Estimates, from a fitted model

For each compound: ML-estimated highest zone-center phonon frequency [cm-1]; ML-estimated Knoop hardness [GPa]
CdCoCr4S8: 390 5.0
CsRbWO4: 920 1.6
Al₂NiS₄: 520 4.5
TmNiO₂: 600 6.6
CaZnN₂: 850 6.6
BNbTi: 600 16
MgO2 (Fm-3m): 870 8
LaVBi: 210 2.5
Rb₂NiC₂: 1900 2.7
Ti6BC5: 780 20
AsH₄ClO₄: 3100 0.71
Ca0.4Fe0.6CO3: 1500 3.8
Co₃PO₄F₃: 1100 5.2
S₀.₈As₀.₂: 480 0.56
Nd₄P₂O₉ (#60): 920 6.5
Cs₂PtN₂: 1100 2.1
Fe(BrO₃)₃: 890 2.6
MgZn₂TeO₁₂: 980 4.1
KGdO2: 450 3.5
La₃Mg₃Cl₂ (#12): 270 1.6
Cr(ClO3)3: 1200 1.3
CaTlVO4 (Pnma): 870 3.1
K3Y3MnCd3Te10: 200 1.4
Si6OsP2: 520 12
Mn₃CoTeO₁₀: 770 10
Rb2Yb2Sb2O7: 680 4.3
Ba₂ScAlO₅: 820 7.1
Al₀.₅Sc₀.₅N: 740 17
W6HF15: 1000 4.0
CdH₂C₇N₆: 3100 1.8
Tl2WCl6: 350 1.0
NiAuC₂: 1400 7.5